Output of a DFT surrogate for possibly hypothetical materials.

Ba4H7N3O5S (#9) | ML-r2SCAN+rVV10 shifted to the HSE06 gap | refractive index extrapolated to infinite wavelength 1.78
Cu2O4Pt (#2) | ML-r2SCAN shifted to the HSE06 gap | refractive index extrapolated to infinite wavelength 2.87
B6HfO15Ti2 (#12) | ML-r2SCAN shifted to the HSE06 gap | refractive index extrapolated to infinite wavelength 1.95
AlBaF2O4P (#14) | ML-r2SCAN+U shifted to the HSE06 gap | refractive index extrapolated to infinite wavelength 1.595